Rough figures, taken from calculations and perturbed at random

polar orthorhombic hafnia in Pca21, N(O)–Si(Hf) center; approximate hybrid DFT (HSE06) (remark: N_O–Si_Hf(-6) may not be converged; some electrons of N_O–Si_Hf(-6) may be the host's own); binding energy E_b (Fermi level at the conduction band minimum, isolated defects minus complex): 0.36 eV